Output of a DFT surrogate for known or invented materials.

RhPb₂/diamond(110) contact / ML-DFT (r2SCAN) / interface energy 4.4 J/m²
Pd₅B₂/F-terminated diamond(111) contact / ML-DFT (r2SCAN) / interface energy -4.1 J/m²
Ti₃Ir/zinc sulfide (001) contact / ML-DFT (r2SCAN) / interface energy -0.2 J/m²
tungsten/β-Ga₂O₃(001) contact / ML-DFT (r2SCAN) / interface energy 1.7 J/m²